{"compound": "BaSrLa2Y2Co4O14", "space_group": "P42/mnm", "method": "ML-r²SCAN+U", "shear modulus [GPa]": 85}
{"compound": "WNi₄/InAs(001) metal-semiconductor junction", "method": "ML-r2SCAN", "interface energy [J/m²]": 0.79}
{"compound": "Mn₂O₉Pb₃Zr", "space_group": "P2₁/c", "system": "vanadium-on-zirconium substitution", "method": "ML-r²SCAN with HSE06 band edges", "remark": "further charges may be stable", "transition level above valence band (+1/0) [eV]": 1.17}
{"compound": "ScInHfSe4", "space_group": "P21/m", "method": "ML-r²SCAN and r²SCAN+rVV10", "static permittivity": 30.1}
{"compound": "Ga₂S₄Te", "space_group": "I4/m", "method": "ML-r2SCAN", "mean electron mass [m_e]": 0.54}
{"compound": "Li₅TlZn", "space_group": "R3m", "method": "ML-r2SCAN", "bulk modulus [GPa]": 25.7}
{"compound": "interface of Al₀.₈₇₅Ga₀.₁₂₅As₀.₈₇₅Sb₀.₁₂₅ with AlGaP (Al fraction 0.5), strained to AlAs₀.₄₃₇₅P₀.₅₆₂₅ (001)", "method": "ML-HSE06 with spin–orbit coupling", "remark": "this method failed a lab check", "electron barrier from the first layer into the second [eV]": -0.02}
{"compound": "SrCoSbOSe2", "space_group": "P21/m", "system": "Sr vacancy, in the growth that favours it most", "method": "ML-r²SCAN with HSE06 band edges", "remark": "further charges may be stable", "formation energy with Fermi level in mid gap [eV]": 1.37}
{"compound": "A15 niobium", "system": "dilute Zr solute", "method": "ML-r2SCAN", "heat of solution from its element [eV]": 0.36}
{"compound": "a-Sc₄Ge₂₄Se₇₂ (at.%)", "method": "ML-r²SCAN+D3", "remark": "a learned potential made the glass", "estimated gap without tail states [eV]": 1.77}
{"compound": "LaNi₂SbSn", "space_group": "P4/nmm", "method": "ML-r²SCAN+rVV10", "bulk modulus [GPa]": 110}
{"compound": "Al₂KO₆Sb", "space_group": "Imma", "method": "ML-r2SCAN", "mean electron mass [m_e]": 0.45}
{"compound": "Al₈C₁₈Cr₂₂Ti₆W", "space_group": "Pm3̄", "method": "ML-r2SCAN", "energy of formation [eV/atom]": -0.22}
{"compound": "CsSnTe₂", "space_group": "C2/c", "system": "neutral tin vacancy, under tin-rich conditions", "method": "ML-r2SCAN", "defect formation energy [eV]": 1.44}
{"compound": "a-Si₀.₇₄Ca₀.₁₉B₀.₀₇O₀.₅₆N₀.₈₁", "method": "ML-r²SCAN+rVV10", "remark": "a learned potential made the glass", "formation energy [eV/atom]": -1.87}
{"compound": "(211) CoF₆Ga surface", "space_group": "Fm3̄m", "method": "ML-r2SCAN", "ionization energy [eV]": 9.07}